Estimates, from a fitted model

ML-estimated elastic constant C11 [gigapascals]
BaNaF$_3$ | 101
PbMg$_{0.69}$Nb$_{0.31}$O$_3$ | 173
Zn$_2$BaF$_6$ | 115
YbSCl | 77
ErSbO4 | 295
Al$_3$Ge | 118
Pt$_2$InV | 225
YPt$_2$Ge$_2$Co | 235